Surrogate-model predictions

formula, system, functional, remark, result
zinc-blende GaAs, "substitutional S on the As sublattice paired with an extra, interstitial Ga atom", ML-estimated HSE06, shallow levels aren't counted, thermodynamic charge transition level (+2/0) from the valence band 1.07 eV
bixbyite In2O3, zirconium at an indium site beside lithium substituting for indium, surrogate HSE06, shallow levels aren't counted, thermodynamic +2/+1 level above the valence band 0.31 eV